- La₃In deposited on InAlAs₂(110): ML-DFT-r2SCAN interface energy -1.94 J/m²